RhSn2 [Fm-3m]
functional: ML-r2SCAN
vt: 1.9 km s⁻¹

InCu4Zn5 [P4/mmm, no. 123]
functional: ML-r2SCAN
vt: 1.9 km s⁻¹

Ti3Y2Ba2 [P1, no. 1]
functional: ML-r2SCAN
vt: 1.7 km s⁻¹

Y6MgCo [I4/mmm, no. 139]
functional: ML-r2SCAN
vt: 2.4 km s⁻¹